Machine-learning estimates, not calculations

Calculations on the N_O-Na_Zr associate in hafnium zirconate (Pc, monoclinic) (compositionally ordered alloy) with ML-estimated HSE (remark: shallow levels aren't counted) yield a (2+/+) thermodynamic transition level below the conduction band edge of 3.94 eV.